Approximate values from a learned model for real and hypothetical materials (not calculations):

Within ML-HSE06 + SOC, the Si1−xGex (x = 0.375)/Si1−xGex (x = 0.40625) heterojunction, coherently strained to (001)-oriented Si0.15625Ge0.84375 is found to have a predicted first layer's gap of 0.70 eV. Within ML-r2SCAN meta-GGA, trigonal EuGe26Si26S [P-3, No. 147] is found to have a density of 3.91 g/cm³. Within ML-r2SCAN meta-GGA, tetragonal TaZnP2 [I4/mmm, No. 139] is found to have an interband ε2 (0.75 eV) of 16.5. Within ML-r2SCAN meta-GGA, triclinic Y2CuAgSn4Ir2 [P1, No. 1] is found to have a reflectance (450 nm) of 46.7 %.